## monoclinic K₃Cu₃Cr₂Se₈ in C2/c, no. 15
ML-r²SCAN+rVV10 results
estimated band gap: 0.00 eV

## trigonal CsLiSeO₄ in P31c, no. 159
ML-r2SCAN results
estimated band gap: 4.90 eV

## rhombohedral Ca₂FeTc₃O₈ in R3̄, no. 148
ML-r²SCAN+U results
estimated band gap: 1.01 eV

## cubic Nb₂Ru₅AlTe₂ in I4̄3m, no. 217
ML-r2SCAN results
estimated band gap: 0.00 eV

## hexagonal Ta₃Ti₂Te₃PbS₇ in P6/mmm, no. 191
ML-r2SCAN results
estimated band gap: 0.00 eV

## hexagonal Ta₂Cu₃Al in P6₃/mmc, no. 194
ML-r2SCAN results
estimated band gap: 0.00 eV

## Ag13Al2 in P-1
ML-r2SCAN results
estimated band gap: 0.00 eV

## GaGeTe3 in Cmmm
ML-r2SCAN results
estimated band gap: 0.00 eV